Estimates, from a fitted model

For each compound: ML-estimated bulk modulus K [GPa]; ML-estimated volume per atom [Å^3]
Ta3B1.92Ge0.08 | 280, 12.69
Co2Cu | 160, 11.32
Cs2PdI4 | 9, 50.0
PrSb2Au | 76, 24.9
PbSe0.74S0.26 | 52, 28.0
KI0.53Br0.47 (No. 225) | 14, 40.2
Ti3Si0.2Ge0.8C2 | 180, 12.21
TeC | 26, 22.6
Sr0.95Ho0.05GaGe | 51, 24.7
Sr2Yb2Se5 | 54, 27.4
CaV6O11 | 200, 10.16
Mg3In1.4925Bi0.4577Sc0.0398Te0.01 | 45, 24.3
Ca3MnO | 51, 23.1
Al2Cr | 110, 14.32
boron selenide | 18, 22.0
ScRuSnPt | 180, 16.61
CeCrMoO6 | 120, 12.59
Er0.9Ho0.1 | 44, 30.5
Ba2BeO4 | 80, 15.28
RbV2GaNi3O10 | 100, 12.37
ErAgO3 | 140, 12.94
Li6DyP3Se4S8 | 31, 21.4
ZrFe | 140, 16.30
Rb2Ho8Se13 | 43, 28.8
Al2Re2O7 (No. 227) | 230, 9.90
Cr2Fe3As2O12 | 120, 11.45
Mn3Co2O6 | 170, 10.54
MnCu2Ni | 120, 12.26
YP12Mo4 (No. 204) | 150, 15.61
NiC2S4 | 24, 17.92
Ge7Mo2S15 | 28, 22.1
Hg0.9Cu0.1O | 65, 15.74